Li3ScIn4 (space group R-3m) was studied in ML-r2SCAN meta-GGA, where its unscreened plasma frequency equals 4.96 eV. Ti2Sn2N3 (space group P312) was studied in ML-r²SCAN+rVV10, where its unscreened plasma frequency equals 5.13 eV.